{"compound": "VSiF3", "space_group": "C2/c", "method": "ML-HSE06", "electronic part of the relative permittivity (ε_el)": 3.21}
{"compound": "Ba(GaF4)Cl", "space_group": "Pmn21", "method": "ML-r²SCAN", "electronic dielectric permittivity ε_el (r2SCAN meta-GGA)": 2.58}
{"compound": "Sr2BiAlO5", "space_group": "Pc", "method": "ML-r²SCAN", "electronic part of the relative permittivity (ε_el)": 3.73}
{"compound": "HfP2S7", "space_group": "Fddd", "method": "ML-HSE06", "electronic part of the relative permittivity (ε_el)": 5.01}
{"compound": "TiGeBi8Te14S2", "space_group": "Cm", "method": "ML-r2SCAN and r2SCAN+rVV10", "electronic part of the relative permittivity (ε_el)": 20.6}
{"compound": "KBeBi", "space_group": "P4/nmm", "method": "ML-r²SCAN", "electronic dielectric permittivity ε_el (r2SCAN meta-GGA)": 8.6}
{"compound": "SrCeN2", "space_group": "P4/nmm", "method": "ML-HSE06", "electronic part of the relative permittivity (ε_el)": 7.22}
{"compound": "SrCaSn2O6", "space_group": "R-3", "method": "ML-r²SCAN", "electronic part of the relative permittivity (ε_el)": 3.41}
{"compound": "ZnSn2SiO5", "space_group": "P2_12_12_1", "method": "ML-HSE06", "electronic part of the relative permittivity (ε_el)": 4.18}
{"compound": "USb2S6", "space_group": "C2/m", "method": "ML-r2SCAN and r2SCAN+rVV10", "electronic part of the relative permittivity (ε_el)": 9.4}
{"compound": "LiMg2Be2H9", "space_group": "P2_1", "method": "ML-r²SCAN", "electronic dielectric permittivity ε_el (r2SCAN meta-GGA)": 3.31}
{"compound": "La3WO6(BO3)", "space_group": "P-1", "method": "ML-r²SCAN", "electronic part of the relative permittivity (ε_el)": 4.11}
{"compound": "C4H3AgN2O", "space_group": "P2_1/c", "method": "ML-HSE06", "electronic part of the relative permittivity (ε_el)": 3.42}
{"compound": "Ba6P3Br2Cl", "space_group": "P-3m1", "method": "ML-r²SCAN", "electronic part of the relative permittivity (ε_el)": 5.07}
{"compound": "Rb16Mg7NiF32", "space_group": "P-1", "method": "ML-r²SCAN", "electronic dielectric permittivity ε_el (r2SCAN meta-GGA)": 2.08}
{"compound": "ZnZrF6", "space_group": "R-3", "method": "ML-r²SCAN", "electronic part of the relative permittivity (ε_el)": 2.23}
{"compound": "CaEu2(BO3)2", "space_group": "C2/m", "method": "ML-r²SCAN", "electronic part of the relative permittivity (ε_el)": 3.91}
{"compound": "Ca18NiTi6Si2O36", "space_group": "Fmmm", "method": "ML-r²SCAN", "electronic part of the relative permittivity (ε_el)": 4.51}
{"compound": "Sr5(AsO4)3Cl", "space_group": "P6_3/m", "method": "ML-HSE06", "electronic part of the relative permittivity (ε_el)": 2.87}
{"compound": "LaPSe3", "space_group": "P2_12_12_1", "method": "ML-r²SCAN", "electronic dielectric permittivity ε_el (r2SCAN meta-GGA)": 8.4}
{"compound": "RaTiNb4O13", "space_group": "Cmcm", "method": "ML-r2SCANh", "electronic part of the relative permittivity (ε_el)": 4.79}
{"compound": "NaAs4N7", "space_group": "P2_1", "method": "ML-HSE06", "electronic part of the relative permittivity (ε_el)": 4.32}
{"compound": "Hf2FePtAl2", "space_group": "I-42d", "method": "ML-r²SCAN", "electronic part of the relative permittivity (ε_el)": 20.3}
{"compound": "Lu3ZnO6", "space_group": "P-1", "method": "ML-r2SCAN+U", "electronic part of the relative permittivity (ε_el)": 4.90}
{"compound": "La3TaB2P2W2O13", "space_group": "Pm", "method": "ML-HSE06", "electronic part of the relative permittivity (ε_el)": 5.04}
{"compound": "Cs2TiMo3O12", "space_group": "P321", "method": "ML-r2SCANh", "electronic part of the relative permittivity (ε_el)": 2.93}
{"compound": "Rb2BaCaH6", "space_group": "P2_1/c", "method": "ML-r²SCAN", "electronic dielectric permittivity ε_el (r2SCAN meta-GGA)": 3.01}
{"compound": "ZnC4O4·2H2O", "space_group": "C2/c", "method": "ML-GGA-PBEsol", "electronic part of the relative permittivity (ε_el)": 2.79}
{"compound": "K2U4Cu2Ag3Se13", "space_group": "Pna2_1", "method": "ML-HSE06", "electronic part of the relative permittivity (ε_el)": 7.62}
{"compound": "Sr2TaVO6", "space_group": "I4/mmm", "method": "ML-HSE06", "electronic part of the relative permittivity (ε_el)": 4.54}
{"compound": "KAlS3", "space_group": "Cc", "method": "ML-r²SCAN", "electronic dielectric permittivity ε_el (r2SCAN meta-GGA)": 3.72}
{"compound": "K2MgHf2Te6", "space_group": "C2/m", "method": "ML-r²SCAN", "electronic dielectric permittivity ε_el (r2SCAN meta-GGA)": 7.71}